To the reader: each result here is what a machine-learned model estimates the named functional would give, not a calculation or measurement. Some random noise has been added.

Method: ML-estimated r2SCAN; property: best-site segregation energy (interface minus semiconductor interior); structure: an interface between amorphous La0.9Ga0.1O1.5 and SiGe(001) containing a substitutional Al atom (remark: an idealized interface; a learned potential made the glass); value: -0.37 eV.
Based on ML-estimated r2SCAN, the solute segregation energy (energy with the dopant at its preferred interface site less that with it in the semiconductor) for a single Zr interstitial at the buried interface of PtGe2-covered Si(110) (remark: an idealized interface) is estimated at -2.6 eV.
The ML-estimated r2SCAN data give the segregation energy (final minus initial energy as the dopant leaves the semiconductor interior for the best interface site) for a substitutional Sb atom at the interface between W and Si(001) (remark: an idealized interface) as -0.75 eV.
For the NbCrN/Si(001) heterointerface hosting Bi at a site normally held by Si (remark: an idealized interface), the segregation energy (minimum dopant energy over interface sites minus its energy within the semiconductor) expected from ML-estimated r2SCAN is about -1.3 eV.
The ML-estimated r2SCAN result for the bulk-to-interface transfer energy (dopant energy at the best interface site minus that in the semiconductor) of one Al atom in place of a host Si atom at the interface between Cu and Si(111) (remark: an idealized interface) is -1.6 eV.
Note that the ML-estimated r2SCAN bulk-to-interface segregation energy for Te on the Si sublattice where amorphous ScTaO4 meets Si(001) (remark: an idealized interface; a learned potential made the glass) is about -2.00 eV.
When a single Sn atom replacing Si at an interface site in the amorphous ScTaO4/Si(001) stack (remark: an idealized interface; a learned potential made the glass) is treated with ML-estimated r2SCAN, the dopant segregation energy is -0.27 eV.
